Estimated by a model fitted to DFT

Crystal  Case  Functional  Binding energy of the complex (neutral defects, energy released on pairing) [eV]
m-HfO2  B_Hf–Y_Hf pair  estimated DFT-HSE06  1.6